Estimated by a model fitted to DFT

The C-As pair (C_O–As_O) in alpha-quartz silicon dioxide [P3221] was studied in ML-predicted DFT-HSE06, where its binding energy of the complex for As_O^{+1} + C_O^{0} → (As_O-C_O)^{+1} (positive means attraction) equals 3.75 eV.
The Na-Fe pair (Na_i–Fe_i) in β-silicon carbide was studied in estimated DFT-HSE06, where its binding energy of the complex for Fe_i^{+1} + Na_i^{+1} → (Fe_i-Na_i)^{+2} (positive means attraction) equals -0.22 eV.
Within surrogate DFT-HSE06, an interstitial vanadium atom adjacent to a missing O atom in monoclinic hafnia [P21/c] is found to have a binding energy of the complex for n-type limit, EF = Ec (positive means attraction) of 1.34 eV.
The Sn-B pair (Sn_Al–B_Al) in α-aluminum oxide [R-3c] was studied in ML-predicted DFT-HSE06, where its binding energy of the complex for B_Al^{+1} + Sn_Al^{+1} → (B_Al-Sn_Al)^{+2} (positive means attraction) equals -0.03 eV.
Within surrogate DFT-HSE06, the Te-Be pair (Te_N–Be_Al) in wurtzite aluminum nitride is found to have a binding energy of the complex for Be_Al^{0} + Te_N^{+2} → (Be_Al-Te_N)^{+2} (positive means attraction) of 2.68 eV.
Within surrogate DFT-HSE06, interstitial N next to interstitial Si in diamond cubic Si [Fd-3m] is found to have a binding energy of the complex for N_i^{-1} + Si_i^{0} → (N_i-Si_i)^{-1} (positive means attraction) of 2.8 eV.
C on As's site next to Mg on Ga's site in zinc-blende GaAs [F-43m] was studied in surrogate DFT-HSE06, where its binding energy of the complex for neutral pair from neutral constituents (positive means attraction) equals -0.15 eV.
Within ML-estimated DFT-HSE06, the Mo-C pair (Mo_Sn–C_Sn) in rutile stannic oxide [P42/mnm] is found to have a binding energy of the complex for C_Sn^{0} + Mo_Sn^{+2} → (C_Sn-Mo_Sn)^{+2} (positive means attraction) of 0.82 eV.
The Na-Al pair (Na_Hf–Al_Zr) in HZO (HfZrO4) [Pc] (an ordered alloy) was studied in ML-DFT-HSE06, where its binding energy of the complex for Al_Zr^{-1} + Na_Hf^{-1} → (Al_Zr-Na_Hf)^{-2} (positive means attraction) equals 0.83 eV.